Estimated by a model fitted to DFT

Formula & Space group & Case & Theory & Migration barrier [eV] \\
\hline
SiC & F-43m & S migration by the vacancy mechanism, 3C, on C's site, paired with a vacancy of C, charge -2 & surrogate r²SCAN & 4.22 \\